## FeCuB2Rh2 (space group I4_1/amd, tetragonal)
ML-r²SCAN results
Poisson ratio: 0.318

## Co3MnS4 (space group P-43m, cubic), 300 K
ML-r²SCAN results
median free path (heat carriers): 98 nm

## Nb3Co2Si (space group Fd-3m, cubic)
ML-r²SCAN results
log moment slope with log volume: 2.42

## YAu2InAl (space group P4/nmm, tetragonal)
ML-r²SCAN results
rms Fermi velocity: 7.36 ×10⁵ m/s

## Co2Cr3F12 (space group P63/mmc)
ML-HSE06 results
reflectance below the gap: 0.0445

## La12Ni6In (space group Im-3)
ML-r²SCAN results
interband ε2 (3 eV): 11.7

## Ba2PtNiPd (space group P4/mmm, tetragonal)
ML-r²SCAN results
rms Fermi velocity: 3.90 ×10⁵ m/s

## CsRb3CeC3O8 (space group I-4m2)
ML-r2SCAN+U shifted to the HSE06 gap results
refractive index at 589 nm: 1.68

## CeSe2I2 (space group C2/m)
ML-r2SCAN+rVV10 results
Young's modulus: 21.1 GPa

## SmMgSb (space group P4/nmm)
ML-r²SCAN results
interband ε2 (0.5 eV): 24.1

## Ca3HgO4 (space group C2, monoclinic)
ML-DD-r2SCANH with spin-orbit coupling results
excess of the least direct gap over the band gap by DD-r2SCANH: 0.272 eV

## Sc6Pd5Mn (space group Immm, orthorhombic)
ML-r²SCAN results
states at the Fermi level: 0.626 per eV per atom

## C13H10Br2O3S (space group P-1, triclinic)
ML-r2SCAN+SOC results
valence spin splitting coefficient α: 0.0000 eV Å

## La2O3 (space group P-3m1, trigonal), Zn-on-La substitution, under the most favorable growth conditions for the defect
ML-r2SCAN with HSE06 band edges results
remark: further charges may be stable
formation energy with Fermi level at valence band top (charge 0): 2.36 eV

## Cs3YBr6 (space group P4_2/m, tetragonal)
ML-r2SCAN+rVV10 results
density: 4.01 g/cm³

## InZr2Se4 (space group P2/m, monoclinic)
ML-r2SCAN+rVV10 results
formation energy with spin-orbit coupling: -1.33 eV/atom